Estimates, from a fitted model

For each compound: ML-estimated thermal conductivity λ [W/(cm K)]; ML-estimated enthalpy of formation ΔH_f [eV per atom]; ML-estimated volume per atom [Å³/atom]
Sn4Te5 is 0.076 -0.26 31.8
Zn0.65Mg0.35Se is 0.0409 -1.08 23.7
Ga2S5 (C2/c) is 0.0220 -0.63 22.2
Sb2CdSn is 0.0341 -0.05 33.9
YRuP is 0.137 -1.22 17.32
AlSbSe2O is 0.0161 -1.16 23.8
Zn8GeSn3 is 0.268 -0.02 20.0
Rb0.5Cs0.5Br is 0.0093 -2.07 40.7
Lu3Ga5S12 is 0.0213 -1.44 21.7
BaMg(GeS3)2 (C2/c) is 0.0106 -1.17 24.0
CoAlO(PO4) is 0.0336 -2.59 12.19
Ti1.007S1.88O0.12 is 0.0362 -1.52 18.86
LiY0.6Lu0.4F4 is 0.0426 -4.05 11.81
Ca2.958Mn0.003Fe0.099Al1.94Ge0.15Si2.85O12 (Ia-3d) is 0.068 -3.38 10.41
Ba0.08Mg0.92F2 is 0.060 -3.92 11.54
PrSbSe2O is 0.0144 -1.73 23.2
Hf0.47Ti0.53C0.97 is 0.354 -1.01 11.60
Bi0.01Yb0.99PO4 is 0.051 -3.26 11.60
Zr0.63Ti0.37CoSb is 0.122 -0.73 17.99
Ba6Cs2FeSe5S3 is 0.0072 -1.95 34.1
Ca4DyAl3O10 is 0.0205 -3.49 13.08
Tl9YTe6 (I4/mcm, No. 140) is 0.00432 -0.46 32.2
AlCdSnAs2P is 0.0250 -0.33 24.9
K3Cr6Er3In2O27 is 0.0274 -2.25 15.43